* H3P5O9 (P-1): ML-r²SCANh clamped-ion dielectric permittivity ε(∞) 2.55
* NiGe(011) covered by Rh(001): ML-r²SCAN+rVV10 (remark: this method failed a lab check) W_sep 3.76 J m-2
* BiFeO₃(112̄0)/CuInSe₂(110) heterojunction: ML-r²SCAN+rVV10 with HSE06 band edges Ev(BiFeO₃) - Ev(CuInSe₂) -1.79 eV
* In2AlAsSe2S (Cm): ML-r²SCAN+rVV10 estimated band gap 1.14 eV